Estimated by a model fitted to DFT

surrogate HSE06 gives a complex of a F interstitial defect and an Ag atom occupying a Si lattice site in zincblende SiGe (an ordered alloy) a pairing energy (Ag_Si (q = 0) + Fᵢ (q = -1) ⇌ (Ag_Si-Fᵢ) (q = -1), energy cost of separating the pair) of 0.54 eV.

ML-HSE06 predicts that a complex of a Ta atom occupying a Mo lattice site and a Nb atom occupying a Mo lattice site in 2H-MoS₂ (space group P6₃/mmc) has a pairing energy (Fermi energy at mid-gap, energy cost of separating the pair) of -0.58 eV.

surrogate HSE06 gives C on B's site next to In on B's site in BN (space group F-43m) (remark: shallow levels aren't counted) an E(+1/-1) - E_VBM of 4.83 eV.

ML-predicted HSE06 predicts that a complex of an In atom occupying a Cd lattice site and an I atom occupying a Te lattice site in zincblende CdTe (space group F4̄3m) (remark: shallow levels aren't counted) has an E(+2/0) - E_VBM of 1.37 eV.

ML-estimated HSE06 gives a complex of a Sc atom occupying a Zr lattice site and a K atom occupying a Zr lattice site in baddeleyite (ZrO₂) (remark: shallow levels aren't counted) an E_CBM - E(0/-1) of 3.97 eV.

ML-r2SCAN predicts that Te migration by the vacancy mechanism in CoSi2 (space group Fm-3m) (fluorite-type, on Co's site, paired with a vacancy of Co) has a migration barrier of 3.11 eV.

ML-estimated HSE06 predicts that a complex of a Mn interstitial defect and a Ga atom occupying a Mg lattice site in MgO (space group Fm3̄m) has a pairing energy (Ga_Mg (q = +1) + Mnᵢ (q = 0) ⇌ (Ga_Mg-Mnᵢ) (q = +1), energy cost of separating the pair) of 0.4 eV.

ML-estimated HSE06 gives Ag on Si's site next to interstitial Co in diamond cubic Si (space group Fd-3m) (remark: shallow levels aren't counted) an E(+1/0) - E_VBM of 0.39 eV.

ML-predicted r2SCAN gives the Ge–vacancy pair moving on the Pt sublattice in fcc Pt a migration barrier of 0.96 eV.

ML-predicted HSE06 gives a complex of Si on a lattice site and Se on a lattice site in cubic diamond (C) a pairing energy (Fermi energy at mid-gap, energy cost of separating the pair) of -0.85 eV.

ML-estimated HSE06 predicts that As on Hf's site next to a vacancy of Hf in HfZrO4 (space group Pc) (an ordered alloy) has a pairing energy (neutral defects, energy cost of separating the pair) of 2.91 eV.

estimated HSE06 gives Al on W's site next to Se on S's site in 2H-WS2 (space group P63/mmc) a pairing energy (Fermi energy at mid-gap, energy cost of separating the pair) of 0 eV.

surrogate r2SCAN gives W migration by the interstitial mechanism in GaN (space group P63mc) (wurtzite, charge +6) a migration barrier of 2.09 eV.

ML-estimated HSE06 gives a complex of a P atom occupying an Al lattice site and a La atom occupying an Al lattice site in sapphire (Al₂O₃) a pairing energy (neutral defects, energy cost of separating the pair) of 0.51 eV.

estimated r2SCAN gives interstitial F (Fᵢ) diffusion in C54 TiSi₂ a migration barrier of 0.92 eV.

estimated HSE06 predicts that a complex of a S atom occupying a Sb lattice site and a B atom occupying a Ga lattice site in zincblende GaSb (space group F4̄3m) (remark: shallow levels aren't counted) has an E(+1/-1) - E_VBM of 0.61 eV.

ML-predicted HSE06 gives a complex of a F interstitial defect and a Cu interstitial defect in zincblende ZnS (space group F4̄3m) a pairing energy (Fermi energy at the conduction band edge, energy cost of separating the pair) of -0.09 eV.

surrogate HSE06 predicts that a complex of interstitial Sn and a Li atom occupying a Sn lattice site in cassiterite (SnO₂) (remark: shallow levels aren't counted) has an E_CBM - E(+3/+2) of 2.2 eV.

estimated HSE06 gives a complex of a vanadium interstitial defect and a Zr atom occupying an Y lattice site in C-type Y₂O₃ a pairing energy (neutral defects, energy cost of separating the pair) of 0.71 eV.

ML-estimated HSE06 gives a complex of a vanadium interstitial defect and a Ta atom occupying a Zn lattice site in B4 ZnO a pairing energy (Ta_Zn (q = +2) + vanadiumᵢ (q = +2) ⇌ (Ta_Zn-vanadiumᵢ) (q = +4), energy cost of separating the pair) of -1.37 eV.

surrogate HSE06 predicts that a complex of a Ga atom occupying a Si lattice site and a Be atom occupying a Si lattice site in alpha-quartz SiO₂ has a pairing energy (neutral defects, energy cost of separating the pair) of 1.52 eV.

estimated HSE06 gives a complex of a Co interstitial defect and a Sn atom occupying an Al lattice site in wurtzite AlN (remark: shallow levels aren't counted) an E_CBM - E(+2/+1) of 2.05 eV.

ML-HSE06 predicts that a complex of a P atom occupying an O lattice site and a Ge atom occupying a La lattice site in hexagonal La₂O₃ has a pairing energy (Ge_La (q = -1) + P_O (q = -1) ⇌ (Ge_La-P_O) (q = -2), energy cost of separating the pair) of 1.21 eV.

ML-predicted HSE06 gives a complex of a vanadium interstitial defect and interstitial Ca in cubic CaF₂ (remark: shallow levels aren't counted) an E(+1/0) - E_VBM of 8.8 eV.